| formula | symmetry | theory | remark | result |
|---|---|---|---|---|
| NiTiGeO5 | No. 2 | ML-r²SCAN+U | without LO-TO splitting | ω_max(Γ) 845 1/cm |
| AuGaTe3 | No. 2 | ML-r²SCAN | - | average linear thermal expansivity at T = 300 K 15 ppm/°C |
| NaLiGa2Zr4O12 | No. 5 | ML-r²SCAN | - | direction-averaged phonon thermal conductivity of the isotopically pure crystal at 300 K from the Boltzmann transport equation with r2SCAN 3 W/(m K) |
| P in Ti at 750 K | - | ML-r²SCAN | - | free energy of solute segregation to grain boundaries -0.7 eV |